Surrogate-model predictions

[estimated r2SCAN+rVV10] Si2N2O(110)–K(110) interface (remark: this method failed its lab check): separation work = 1.2 J m⁻²
[estimated r2SCAN+rVV10] Pm-3m TaIr3(110) on P42/mnm Ti2N(110): ideal work of separation (W_sep) = 5.65 J m⁻²
[estimated r2SCAN+rVV10] I4/mcm Ir3Si(001) on Pm-3m YAg(110): ideal work of separation (W_sep) = 4.27 J m⁻²
[estimated r2SCAN+rVV10] BaSnO3(110) [Pm-3m] deposited on Rb2PbCl6(110) [Fm-3m]: ideal work of separation (W_sep) = 0.77 J m⁻²
[estimated r2SCAN+rVV10] NdMg2(110) [Fd-3m] deposited on NiAl(110) [Pm-3m]: ideal work of separation (W_sep) = 2.34 J m⁻²
[estimated r2SCAN+rVV10] LaH2(111) [Fm-3m] deposited on SnS(100) [Pnma] (remark: this method failed a lab check: work of separation): ideal work of separation (W_sep) = 0.82 J m⁻²
[estimated r2SCAN+rVV10] Pd7Se4(010) [P2_12_12] deposited on Ni2In3(01-11) [P-3m1]: ideal work of separation (W_sep) = 2.15 J m⁻²
[estimated r2SCAN+rVV10] P63/mmc Ti(10-10) on I-42m V3S(100): ideal work of separation (W_sep) = 4.39 J m⁻²
[estimated r2SCAN+rVV10] NiO(100) [Fm-3m] deposited on KO(010) [Cmce]: ideal work of separation (W_sep) = 0.54 J m⁻²
[estimated r2SCAN+rVV10] Sc2Si2O7(110)–Cu(001) interface (remark: this method failed a lab check: a work of adhesion's change between two substrates): separation work = 0.81 J m⁻²
[estimated r2SCAN+rVV10] Cmcm YGe(010) on P-4m2 InGaAs2(001) [zincblende (100)] (remark: this method failed a lab check: work of separation): ideal work of separation (W_sep) = 1.87 J m⁻²
[estimated r2SCAN+rVV10] AlAs(111)A [F-43m] deposited on NaHoS2(0001) [R-3m]: ideal work of separation (W_sep) = 0.74 J m⁻²
[estimated r2SCAN+rVV10] Y2C(0001) [R-3m] deposited on Er(0001) [P6_3/mmc]: ideal work of separation (W_sep) = 2.19 J m⁻²
[estimated r2SCAN+rVV10] Ag3Sn(001) [Pmmn] deposited on NaInSe2(01-12) [R-3m] (remark: this method failed a lab check: work of separation): ideal work of separation (W_sep) = 0.53 J m⁻²
[estimated r2SCAN+rVV10] FeNi3(100) [Pm-3m] deposited on W2C(111) [Pbcn]: ideal work of separation (W_sep) = 4.6 J m⁻²
[estimated r2SCAN+rVV10] Zr9S2(001) [I4_1/amd] deposited on Lu2O3(100) [Ia-3] (remark: this method failed a lab check: work of separation): ideal work of separation (W_sep) = 2.32 J m⁻²